Every entry in this file is a machine-learned estimate of what the listed functional would return, not a calculated or measured result. Some random noise has been added.

We report the ML-r2SCAN dopant segregation energy (positive if the dopant prefers the semiconductor interior to every interface site) for Bi at a site normally held by Si at an interface site in the Pd (fcc)/Si(110) stack (remark: an idealized interface) as -1.78 eV.
The predicted relaxed work of separation (cost per unit area of detaching the film, with the impurity on the more favourable face) for Ti(0001) on rhombohedral trifluoride-type AlF3(10-10) with F at a dose of 5.0e14 cm^-2 trapped beneath the film (remark: this method failed a lab check: a work of adhesion's change between two substrates), using ML-r2SCAN+rVV10, is about 1.1 J/m2.
If you need the interface segregation energy for substitutional Si on the Ge site at the buried interface of LaSi-covered Ge(001) (remark: an idealized interface), ML-r2SCAN gives 0.18 eV.
The table lists the ML-r2SCAN segregation energy per dopant atom for the P-on-Si substitution at the interface that SiGe(001) forms with Li (remark: an idealized interface) as -1.9 eV.
The table lists the ML-r2SCAN relaxed separation energy per unit area for Mo(110) bonded to rhombohedral perovskite-type LaAlO3(10-14) with 7.4e14 Cl atoms per square centimetre in between (remark: not checked against measurements) as 0.0 J/m2.
The ML-HSE06 number for the pairing energy (isolated neutral defects minus neutral pair, positive if bound) of Cr substituting for Si in the first coordination shell of Ru substituting for Si in Si (Fd-3m) is 1.39 eV.
Modelling the Pb(111)/tungsten carbide-type TaN(10-10) interface with H at 7.7 atoms per nm² (remark: this method has passed no lab check, and failed one on pairs that react) with ML-r2SCAN+rVV10, one finds that the impurity-modified work of separation is 0.51 J/m2.
Using ML-HSE06, we find that the pair dissociation energy (energy needed to split the neutral pair into isolated neutral defects) for the first-neighbour pair formed by As at a site normally held by O and substitutional Y on the La site in LaAlO3 is 0.8 eV.
The neutral-pair binding energy obtained with ML-HSE06 for interstitial Ag paired with the Na_Si substitutional defect at nearest-neighbour distance in silicon is about 2.7 eV.
Question: For the VIr3 (relaxed from COD 1538096)/Si(111) heterointerface hosting N at an interstitial site (remark: an idealized interface), what is the bulk-to-interface segregation energy in ML-r2SCAN? Answer: about -1.9 eV.
The ML-r2SCAN functional places the bulk-to-interface transfer energy (dopant energy at the best interface site minus that in the semiconductor) for PtSn4 on Si(110) with an extra Sc atom between lattice sites at the interface (remark: an idealized interface) at -2.18 eV.
